Machine-learning estimates for materials that may not exist

Crystal	Space group	Method	Result
Bi2S6U	#84	ML-r2SCAN+rVV10	valence-band hole effective mass 1.80 m_0
CrLa2O6Sc	#14	ML-DFT-HSE06	estimated VBM–CBM gap 4.58 eV